Approximate values from a learned model for possibly hypothetical materials.

ML-r2SCAN run on (110)-oriented potassium triborate surface in C2/c finished: ionization potential = 5.79 eV
ML-r2SCAN run on BAs in F-43m, (100) surface finished: γ_surf = 1.83 J m⁻²
ML-r2SCAN+rVV10 run on CsKLiBr3 in Aea2 finished: valence-band hole effective mass = 3.5 m_e
ML-r2SCAN+rVV10 run on Ho8Si3PSe4 in R-3m finished: plasma frequency = 3.21 eV
ML-r2SCAN run on Cr2AgAcO8 in P-3m1 finished: formation enthalpy = -2.11 eV/atom
ML-HSE06 run on KNa2La2PaS6 in C2/m finished: predicted band gap = 0.05 eV
ML-r2SCAN+rVV10 run on NbSn2AlN4 in I-42m finished: predicted band gap = 0.00 eV
ML-r2SCAN run on Nb2Cd in P63/mmc finished: plasma frequency = 3.75 eV
ML-r2SCAN run on chlorine monofluoride in Cmc21 finished: valence-band hole effective mass = 3.3 m_e
ML-r2SCAN+rVV10 run on EuMn5Bi2Sb2 in P-3m1 finished: plasma frequency = 1.60 eV
ML-HSE06 run on (31-1)-oriented Zr3Ba2O8 surface in C2/m, from the bulk band edges finished: ionization potential = 6.84 eV
ML-r2SCAN with HSE06 band edges run on ZrNi2Ga on a Ge(100) substrate (remark: this method failed a lab check) finished: electron injection barrier = 0.40 eV
ML-r2SCAN+rVV10 with HSE06 band edges run on Pmn21 Cu2MgSiS4(010)/F-43m AlP(100) heterostructure finished: hole barrier from Cu2MgSiS4 into AlP = -0.41 eV
an ML model of an optimally tuned hybrid with spin-orbit coupling run on TlSc3O6 in P63mc finished: predicted band gap = 3.53 eV
ML-r2SCAN run on (0001)-oriented Zr3HfTi2N6 surface in P3m1 finished: γ_surf = 2.66 J m⁻²
ML-r2SCAN+rVV10 run on amorphous SnInHfOx (Sn:In:Hf = 42:36:22) (remark: a learned potential made the glass) finished: Young's modulus of elasticity = 124 GPa
ML-r2SCAN+rVV10 run on Rb2LiEuBr6 in Fm-3m finished: predicted band gap = 0.08 eV
ML-r2SCAN run on MgB16Bi16 in R3m, Va(Bi)[0] center, Bi-rich conditions finished: formation energy E_f = 1.29 eV
ML-HSE06 + SOC run on Zn0.5625Cd0.4375Se/InSb on GaSb(001) (remark: this method failed a lab check) finished: electron barrier from Zn0.5625Cd0.4375Se into InSb = 0.22 eV
ML-r2SCAN+rVV10 run on ZrNa2SeS2 in C2/m, Va(Zr)[0] center, Zr-rich conditions finished: formation energy E_f = 8.27 eV
an ML model of a dielectric-dependent hybrid + SOC run on BiScO3/PbZr0.25Sn0.75O3 on SrTiO3(001) (remark: this method failed a lab check) finished: hole barrier from BiScO3 into PbZr0.25Sn0.75O3 = 0.30 eV
ML-r2SCAN+rVV10 run on Pm-3m VIr3(100)/Fm-3m Rh2P(100) stack, lattice match 3 (remark: this method failed a lab check) finished: work per unit area to separate the interface into two free surfaces = 5.93 J m⁻²
ML-r2SCAN run on elemental tin in I41/amd, dilute solid solution of arsenic finished: solution enthalpy referenced to the pure solute element = 0.23 eV
ML-PBEsol run on Cd3PdBa3 in Imm2 finished: bulk elastic modulus = 25.3 GPa
ML-HSE06 + SOC run on junction between GaSb0.1875P0.8125 and Zn0.5Hg0.5S, pseudomorphic on AlP(001) (remark: this method failed a lab check) finished: hole barrier from GaP0.8125Sb0.1875 into Hg0.5Zn0.5S = 0.97 eV
ML-r2SCAN+D3 run on amorphous Si–Sb–S (13 at.% Si, 13 at.% Sb and 74 at.% S) (remark: a learned potential made the glass) finished: ΔE_form = -0.27 eV/atom
ML-RPBE run on (010)-oriented ScSi4C4N surface in Pmn21 finished: ΔE_OOH* (RPBE) = 2.99 eV
ML-r2SCAN+U+rVV10 run on MnInO5As in Pnma, at 300 kelvin finished: lattice thermal conductivity κ_pure of isotopically pure material = 3.09 W m-1 K-1
ML-r2SCAN+rVV10 run on double-layer RuNi2Te2 (remark: this method failed a lab check) finished: energy per unit area required to separate the layers = 0.456 J m⁻²
an ML model of the study of a defect (r2SCAN, against HSE06's band edges) run on HfZnN2 in Pna21, vanadium substituting for Hf (remark: further charges may be stable) finished: mid-gap defect formation energy in the most favourable chemical-potential limit = 0.96 eV
ML-r2SCAN with HSE06 band edges run on CoAl on a diamond(110) substrate (remark: this method failed a lab check) finished: electron injection barrier = 4.20 eV
ML-HSE06 run on Cu2C2N3H2Cl2 in Imma finished: predicted band gap = 1.47 eV